Compound & Symmetry & System & Theory & Remark & Ionization potential [eV] \\
\hline
rhombohedral rubidium metaborate (RbBO$_{2}$) & R$\bar{3}$c & (10$\bar{1}$4) facet & ML-r²SCAN & - & 4.2 \\
Sm3Si2O8Cl & Pnma & (011) surface & ML-r²SCAN & 4f levels left out & 6.3 \\
(10$\bar{1}$4) rhombohedral Zr$_{2}$Ti$_{2}$BeHgO$_{10}$ surface & R$\bar{3}$c & - & ML-r2SCAN+rVV10 & - & 6.9 \\
(010) triclinic CoAl$_{2}$V$_{3}$O$_{12}$ surface & P$\bar{1}$ & - & ML-r²SCAN & - & 7.6 \\
(101) monoclinic Al$_{24}$TiSi$_{5}$O$_{48}$ surface & P2/m & - & ML-r²SCAN & - & 7.6 \\
SrPdSnSe4 & I4/mcm & (100) surface & ML-r²SCAN & - & 5.8 \\
PrI2Cl & Cmc21, no. 36 & (010) surface plane & ML-r2SCAN+rVV10 & 4f levels left out & 6.6 \\
(0001) trigonal Pr$_{2}$SeS$_{2}$ surface & P$\bar{3}$m1 & - & ML-r²SCAN & 4f levels left out & 6.4 \\
(2$\bar{1}$$\bar{1}$3) rhombohedral Ba$_{2}$Na$_{2}$Li$_{5}$CuO$_{9}$ surface & R3 & - & ML-r²SCAN & - & 3.8 \\
(0001) rhombohedral LiYSe$_{2}$ surface & R$\bar{3}$m & - & ML-r²SCAN & - & 4.7 \\
Cs2NaRhF6 & P4/mmm, no. 123 & (001) surface plane & ML-r²SCAN & - & 3.7 \\
(012) orthorhombic Ba$_{11}$P$_{10}$ surface & Immm & - & ML-r²SCAN & - & 2.4 \\
(11$\bar{2}$0) rhombohedral Li$_{3}$La$_{6}$ZnIn$_{3}$Se$_{16}$ surface & R3c & - & ML-r2SCAN+rVV10 & - & 5.4 \\
orthorhombic radium sulfide (RaS) & Cmcm & (010) facet & ML-r2SCAN+rVV10 & - & 4.0 \\
(0001) trigonal Sr$_{2}$SBr$_{2}$ surface & P$\bar{3}$m1 & - & ML-r²SCAN & - & 7.3 \\
(111) orthorhombic Si$_{3}$O$_{4}$ surface & C222 & - & ML-r²SCAN & - & 5.6 \\